Machine-learning estimates, not calculations

We ran ML-estimated r2SCAN+rVV10 on the CuGaO₂(011̄2)/Li₂PdO₂(001) interface and found that its work of separation per unit area is 1.1 J m⁻². When the TiAl(001)/RbNdSe₂(101̄4) interface is calculated with ML-estimated r2SCAN+rVV10 (remark: this method failed a lab check: work of separation), the work of separation per unit area is 1.51 J m⁻². When I-42d CuGaS2(110) on C2/m CuNbO3(110) is calculated with ML-estimated r2SCAN+rVV10, the work of separation per unit area is 0.72 J m⁻². We ran ML-estimated r2SCAN+rVV10 on the cubic PbTiO₃(100)/PrOCl(001) interface and found that its work of separation per unit area is 0.77 J m⁻². We ran ML-estimated r2SCAN+rVV10 on the In(110)/AgGaSe₂(101) interface (remark: this method failed a lab check: work of separation) and found that its work of separation per unit area is 0.82 J m⁻². When the NdS(100)/Ba₃P₂O₈(0001) interface is calculated with ML-estimated r2SCAN+rVV10 (remark: this method failed a lab check: work of separation), the work of separation per unit area is 0.5 J m⁻². When the 4H SiC(0001)B/AlN(0001)B interface is calculated with ML-estimated r2SCAN+rVV10, the work of separation per unit area is 3.69 J m⁻². When the RbDyO₂(0001)/NbRuSb(110) interface is calculated with ML-estimated r2SCAN+rVV10, the work of separation per unit area is 0.37 J m⁻². When AgMg(110) on Ti-ended TiB2(0001) (aluminium diboride structure) is calculated with ML-estimated r2SCAN+rVV10 (remark: this method has passed no lab check, and failed one on pairs that react), the interface separation energy is 3.2 J m⁻². We ran ML-estimated r2SCAN+rVV10 on the VTc(111)/LiPd(101̄0) interface and found that its work of separation per unit area is 3.55 J m⁻². When the Pd(111)/LiTaO₃(112̄0) (lithium niobate structure) interface is calculated with ML-estimated r2SCAN+rVV10 (remark: this method failed a lab check: a work of adhesion's change between two substrates), the interface separation energy is 1.16 J m⁻². We ran ML-estimated r2SCAN+rVV10 on the TaB₂(101̄1)/NaBr(100) interface (remark: this method failed a lab check: work of separation) and found that its work of separation per unit area is 0.41 J m⁻². When the TmOI(001)/RbYS₂(112̄0) interface is calculated with ML-estimated r2SCAN+rVV10, the work of separation per unit area is 0.27 J m⁻². We ran ML-estimated r2SCAN+rVV10 on the Ta₂N(0001)/NdAlO₃(0001) interface (remark: this method failed a lab check: work of separation) and found that its work of separation per unit area is 2.34 J m⁻². We ran ML-estimated r2SCAN+rVV10 on the Mo₂GaC(0001)/YPO₄(100) interface (remark: this method failed a lab check: work of separation) and found that its work of separation per unit area is 1.2 J m⁻². We ran ML-estimated r2SCAN+rVV10 on Pbcn W2C(010) on P6/mmm ThIr5(11-21) and found that its work of separation per unit area is 5.58 J m⁻².